This document contains no calculations or measurements, only machine-learned estimates of what each named method would give. Some random noise has been added.

Q: What is the ML-predicted DFT (r2SCAN) relaxed separation energy per unit area for a film of rhodium (001) on polar orthorhombic hafnia-type hafnium oxide (100) with 1/4 ML of H at the interface (remark: not checked against measurements)? A: 0.98 J m⁻².
For the nickel (111)/hafnium silicate (100) interface with 0.27 ML of B (remark: this method failed a lab check: a work of adhesion's change between two substrates), we find the ML-predicted r2SCAN+rVV10 relaxed film-substrate work of separation to be 1.3 J m⁻².
Entry for palladium (111) deposited over Cl at a dose of 4.3e14 cm^-2 on ruthenium dioxide (100) (remark: not checked against measurements): ML-predicted DFT (r2SCAN) relaxed work of separation (impurity left on the energetically preferred surface) = 0.40 J m⁻².
The entry for Si-terminated lanthanum oxyorthosilicate (010) covered first with 8.1e14 B atoms per square centimetre and then with rhodium (111) (remark: this method failed a lab check: a work of adhesion's change between two substrates) records the ML-predicted r2SCAN+rVV10 work of separation (relaxed separated slabs minus the joined interface, per unit area, with the impurity on its preferred side) as about 1.81 J m⁻².
Next is PdCoO₂ (011̄2) covered first with F at 1/3 monolayer coverage and then with cobalt (0001) (remark: not checked against measurements), where ML-predicted DFT (r2SCAN) puts the relaxed work of separation (cost per unit area of detaching the film, with the impurity on the more favourable face) at 0.8 J m⁻².
The ML-predicted DFT (r2SCAN) number for the relaxed separation energy per unit area of a film of chromium (110) on N-terminated Ti₃AlN (001) with H at 6.9 atoms per nm² at the interface (remark: not checked against measurements) is 3.14 J m⁻².
Note that the ML-predicted DFT (r2SCAN) work of separation for bismuth (0001) on molybdenum disilicide (101) with an amount of S equivalent to 2.00 ML trapped beneath the film (remark: not checked against measurements) is 0.2 J m⁻².
Q: What is the ML-predicted r2SCAN+rVV10 relaxed separation work for the copper (001)-on-baddeleyite-type hafnium oxide (1̄11) interface carrying B at 0.64 monolayer coverage (remark: this method failed a lab check: a work of adhesion's change between two substrates)? A: 1.3 J m⁻².
Estimated relaxed work of separation (cost per unit area of detaching the film, with the impurity on the more favourable face) for molybdenum (110) on dimolybdenum nitride (001) with 10.2 C atoms per square nanometre trapped beneath the film (remark: not checked against measurements) (ML-predicted DFT (r2SCAN)): 2.78 J m⁻².
System: the iron (110)/tungsten trioxide (001) interface after the addition of 9.2e14 N atoms per square centimetre (remark: not checked against measurements); functional: ML-predicted DFT (r2SCAN); work of separation: about 0.4 J m⁻².
In ML-predicted DFT (r2SCAN), the relaxed work of separation associated with chromium (110) on niobium nitride (110) with H at a coverage of 0.44 ML between them (remark: not checked against measurements) is 2.85 J m⁻².
According to ML-predicted DFT (r2SCAN), the relaxed separation energy per unit area for baddeleyite-type zirconia (1̄11) coated with silver (111), with B at an areal density of 3.8 nm^-2 at the boundary (remark: not checked against measurements) equals 0.50 J m⁻².
The film-substrate work of separation (including relaxation, with the impurity remaining on the surface where it is more stable) that ML-predicted DFT (r2SCAN) assigns to a film of rhodium (111) on strontium hafnate (001) with 8.5 atoms of S per square nanometre at the interface (remark: not checked against measurements) is 0.22 J m⁻².
